About these data: all values are estimated by a machine-learned model of the named method and are neither calculated nor measured. Some random noise has been added.

Q: What is the surrogate HSE06 pairing energy for neutral defects (isolated defects minus complex) for the (V_O–B_i) defect complex in hexagonal lanthanum sesquioxide (P-3m1)? A: about 2.17 eV.
Method: surrogate HSE06; property: complex binding energy for neutral pair from neutral constituents (positive = bound); structure: the Re_Al-Si_Al complex in 2H-aluminum nitride; value: 0.64 eV.
Within the surrogate HSE06 approximation, the pairing energy (neutral pair from neutral constituents, positive means attraction) for an Ag–N defect pair (Ag_Ga–Nᵢ) in beta-gallium sesquioxide takes the value 2.04 eV.
The surrogate HSE06 value of the binding energy (positive if they attract) (between neutral defects) for the N_i-Cl_i complex in tetragonal strontium titanate (I4/mcm) is 1.5 eV.
